Cu2U3YLi2Se8 [#2]; ML-r2SCAN; electron mass (along c): 1.32 m_e
Zn2YNaF8 [#97]; ML-r2SCAN; electron mass (along c): 0.57 m_e
TiBa4O6 [#167]; ML-r2SCAN; electron mass (along c): 1.73 m_e
Mg5SiSn3TeP8 [#6]; ML-r2SCAN+rVV10; electron mass (along c): 0.35 m_e
ZnSr4RbSbBr8 [#146]; ML-r2SCAN+rVV10; electron mass (along c): 0.42 m_e
NbCaAsO5 [#152]; ML-r2SCAN; electron mass (along c): 1.74 m_e
BiInRh2Nb2 [#122]; ML-r2SCAN; electron mass (along c): 0.59 m_e
GaSr2PSe5 [#36]; ML-r2SCAN+rVV10; electron mass (along c): 0.52 m_e
AlLuLa6O12 [#4]; ML-r2SCAN; electron mass (along c): 0.83 m_e
tricalcium diphosphide [#167]; ML-r2SCAN+rVV10; electron mass (along c): 0.46 m_e
Zn2BiAgF8 [#97]; ML-r2SCAN; electron mass (along c): 1.32 m_e
Be4Ge2WSe3O8 [#31]; ML-r2SCAN; electron mass (along c): 2.49 m_e